# Neural-network predictions for known or invented materials

ML-DFT (r2SCAN) predicts that tetragonal BeHgZn2Se4 [No. 121] has a predicted VBM–CBM gap of 1.53 eV.
ML-DFT (r2SCAN) predicts that TiCo3P2 [C2/m] has a predicted VBM–CBM gap of 0.00 eV.
ML-DFT (r2SCAN) gives hexagonal Ba3RhSe5 [No. 193] a predicted VBM–CBM gap of 0.00 eV.
ML-DFT-PBEsol gives hexagonal Ta15Si3Sn2S10 [No. 194] a predicted VBM–CBM gap of 0.00 eV.
ML-DFT (r2SCAN) predicts that tetragonal CaYNi4Ga4 [No. 99] has a predicted VBM–CBM gap of 0.00 eV.
ML-DFT (r2SCAN) predicts that monoclinic K3InO3 [No. 14] has a predicted VBM–CBM gap of 2.55 eV.
ML-DFT-PBEsol predicts that ZrNi4Pd2 [P42/mnm] has a predicted VBM–CBM gap of 0.00 eV.
ML-DFT (r2SCAN) predicts that cubic Ba3Pu3Sc4O10 [No. 221] has a predicted VBM–CBM gap of 0.00 eV.
ML-r²SCAN+D4 gives rhombohedral Ta3C2 [No. 166] a predicted VBM–CBM gap of 0.00 eV.
ML-DFT (r2SCAN) predicts that orthorhombic Ti2VSbN [No. 63] has a predicted VBM–CBM gap of 0.00 eV.
ML-r²SCAN+rVV10 predicts that tetragonal RuZn2 [No. 141] has a predicted VBM–CBM gap of 0.00 eV.
ML-DFT (r2SCAN) gives cubic Ti2Co6B [No. 225] a predicted VBM–CBM gap of 0.00 eV.